Approximate values from a learned model for real and hypothetical materials (not simulated directly):

* Cu3TlS4 (110) surface [I-42m]: ML-r2SCAN surface formation energy 0.44 J/m2
* YMn2Ge2 (101) surface [I4/mmm]: ML-r2SCAN surface formation energy 1.45 J/m2
* DyNi4Cd [F-43m], (100) surface: ML-r2SCAN surface formation energy 1.89 J/m2
* PdNi47Ge6 (10-11) surface [P-6]: ML-r2SCAN surface formation energy 2.09 J/m2